Output of a DFT surrogate:

Task: estimate the ML-DFT (r2SCAN) result for BaNb2O6 in C2/m.
Answer: shear modulus 37.9 GPa

Q: What does ML-r2SCAN+rVV10 give for the triclinic Au3Ga(VO2)4(VO3)16 (010) surface in P-1?
A: The valence band maximum below the vacuum level is 8.30 eV.

Task: estimate the ML-DFT (r2SCAN) result for orthorhombic MnCuGaAl in Pmmm.
Answer: ΔHf -0.22 eV atom⁻¹

Task: estimate the ML-DFT (r2SCAN) result for the diamond(100)–Eu interface.
Answer: interfacial energy σ 3.05 J m-2

Q: What does ML-r2SCAN+rVV10 give for the trigonal ordered Na0.5Li0.5Cl (20-21) surface in P3m1?
A: The valence band maximum below the vacuum level is 7.10 eV.

Q: What does ML-DFT (r2SCAN) give for Sb3Zr in contact with ZrO2 (remark: a learned potential made the glass; this method failed a lab check)?
A: The gate electrode EWF is 4.25 eV.

Q: What does ML-r2SCAN+rVV10 give for monoclinic C9H16N2O6 in Cc?
A: The electron effective mass is 9.2 m_e.

Q: What does ML-r2SCAN with HSE06 band edges give for a substitutional Co impurity at the Rh site in cubic zinc rhodium oxide in Fd-3m (remark: further charges may be stable)?
A: The (0/−) defect level above the top of the valence band is 1.82 eV.

Q: What does ML-DFT (r2SCAN) give for monoclinic ordered ScHf1.5Zr0.5 in C2/c?
A: The shear modulus is 48.8 GPa.

Task: estimate the ML-DFT (r2SCAN) result for the (001) surface of ZrTi9Ni3Mo3 in C2/c.
Answer: surface energy σ 2.19 J m-2

Q: What does ML-HSE06 on a learned potential's paths give for migration of the Tl vacancy in monoclinic Rb2Sr4Pr4Tl2PbO16 in Cc (ion charge: 2, path: the easiest)?
A: The migration energy is 1.89 eV.

Task: estimate the ML-DFT (r2SCAN) result for PbTiO3 in Pbam.
Answer: static dielectric constant 170